Approximate values from a learned model (not simulated directly):

We ran ML-DD-RSH-CAM with spin-orbit coupling on Cd$_3$Te$_2$S (space group Cmc2$_1$, orthorhombic) and found that its estimated electronic band gap is 1.9 eV. We ran ML-r²SCAN+rVV10 with HSE06 band edges on AcCl$_3$(10-10) with a WB(001) overlayer (remark: this method failed a lab check) and found that its n-SBH is 2.1 eV. When SrCa$_2$As$_2$ (space group P-3m1, trigonal) is calculated with ML-r²SCAN and r²SCAN+rVV10, the static ε$_r$ is 13. When Na$_2$S$_3$Mg$_2$ (01-15) (space group R-3m, rhombohedral) is calculated with ML-r²SCAN+rVV10, the surface energy per unit area is 0.6 J/m². When La$_6$Bi$_3$As$_2$Te (space group C2/m, monoclinic) is calculated with ML-r²SCAN+rVV10, the shear modulus G is 35 GPa. We ran an ML model of a learned potential on amorphous Si$_{0.7}$Y$_{0.3}$O$_{1.126}$N$_{0.483}$ and found that its mass density is 3.5 g/cm^3. We ran ML-DFT (r2SCAN) on a neutral Fe vacancy in Fe2MoSi (space group Ama2) (Fe-rich) and found that its E$_{form}$ is 1.3 eV. When an O interstitial in FeAlO$_3$ (space group C2/m, monoclinic) is calculated with ML-r²SCAN with HSE06 band edges (remark: further charges may be stable), the E(+/0) - E$_{VBM}$ is 1.2 eV.